Learned estimates of DFT results for materials that may not exist:

| Crystal | Space group | System | Functional | Remark | Result |
|---|---|---|---|---|---|
| amorphous Si46Al33Hf21 oxynitride with 40% N | - | - | ML-DFT-r2SCAN | a learned potential made the glass | static relative permittivity 10.2 |
| amorphous Si92Al8 oxynitride with 70% N | - | - | ML-r2SCAN with HSE06's shift | a learned potential made the glass; this method failed a lab check | estimated Tauc bandgap E_g 4.90 eV |
| Re2P on BeTe(110) | - | - | ML-r2SCAN with HSE06 band edges | this method failed a lab check | n-SBH 1.75 eV |
| W | - | dilute Rh impurity | ML-DFT-r2SCAN | - | heat of solution with respect to the pure elemental solute 0.97 eV |
| Rb2Fe2O(BO3)2 | P321 | - | ML-r2SCAN+U | - | valence-band hole effective mass 9.3 m₀ |
| glassy Si–B–N–H (43 at.% Si, 9 at.% B, 17 at.% N and 31 at.% H, 2.081 g/cm3) | - | - | ML-r2SCAN+rVV10 | a learned potential made the glass | Young's modulus 86 GPa |
| Sb2P | Pm-3m | - | ML-DFT-r2SCAN | - | estimated band gap E_g 0.00 eV |
| Sc4Ni3Ga(0001) slab | R-3m, No. 166 | - | ML-DFT-r2SCAN | - | E_surf 1.52 J m-2 |
| trigonal La2O3(0001)/tetragonal NaMgAs(001) heterojunction | - | - | ML-r2SCAN+rVV10 with HSE06 band edges | - | valence-band edge of La2O3 above that of NaMgAs -2.57 eV |
| β-(AlxGa1−x)2O3 (x = 0.25)/β-AlxIn1−xGaO3 (x = 0.5) heterojunction, (001) orientation, at the in-plane lattice constant of β-Al0.75In0.5Ga0.75O3 | - | - | an ML model of a dielectric-dependent hybrid+SOC | this method failed a lab check | valence-band edge of β-Al0.5Ga1.5O3 above that of β-Al0.5In0.5GaO3 -0.10 eV |
| Sr24MgBi9As3Se7 | C2/m, No. 12 | neutral missing selenium atom (VSe), Se-rich | ML-DFT-r2SCAN | - | formation energy 5.02 eV |
| FeSn22TaO48 | Cmm2 | - | ML-DFT-r2SCAN | - | E_form -1.89 eV atom⁻¹ |